Estimates for ideal, clean interfaces

BaSrTi₂O₆(110) [perovskite (100)] covered by Bi₂TeO₆(010) by estimated r2SCAN+rVV10 => ideal work of separation (W_sep) 1.61 J/m²
Ca(111) on top of PtSi(111) (MnP structure) by estimated r2SCAN+rVV10 (remark: this method has passed no lab check, and failed one on pairs that react) => separation work 2.65 J/m²